README: all listed values are machine-learned estimates of what the stated method would give and should not be cited as calculations or measurements. Some random noise has been added.

According to ML-HSE06, the interstitial trapping energy for an interstitial Ni atom attached to the dopant-decorated vacancy InV in Ge (remark: all defects neutral) equals 2.8 eV.
Property: binding energy for neutral pair from neutral constituents (energy cost of separating the pair); system: manganese replacing germanium next to a nitrogen interstitial (Mn_Ge–N_i) in zincblende Si0.5Ge0.5 (atomically ordered alloy); ML-HSE06 value: 1.8 eV.
We consider a complex of interstitial Ag and interstitial Au in silicon, for which the ML-HSE06 E_bind (isolated defects minus complex) for neutral pair from neutral constituents is 1.3 eV.
Checked the ML-HSE06 binding energy of the complex for neutral pair from neutral constituents (energy released on pairing) for the Te(Ge)–Zr(i) complex in Ge (germanium) and got about 0.6 eV.
At the ML-HSE06 level, the sequential binding energy (energy with which the preformed neutral cluster holds one further neutral interstitial) for the Ni interstitial bound to the dopant-decorated vacancy N3V in diamond-cubic Ge (Fd-3m) is 1.0 eV.
ML-HSE06 association energy (neutral defects, energy released on pairing) for the Na–B complex (Na_{Ge}–B_{i}) in diamond-cubic Ge: 4.4 eV.
What does ML-HSE06 give for the stepwise interstitial binding energy of the complex formed when interstitial Ru joins a vacancy whose nearest neighbours include three B in germanium (Ge) (remark: all defects neutral)? 3.81 eV.
The complex binding energy (neutral defects, positive = bound) for a Ba substitutional next to a Si substitutional in α-Ge, according to ML-HSE06, is 0.0 eV.
